Crystal; Space group; Method; Plasma frequency [eV]
YNi2; Pnma, #62; ML-r2SCAN meta-GGA; 2.7
InMo6La4S4; P1, #1; ML-r2SCAN meta-GGA; 1.6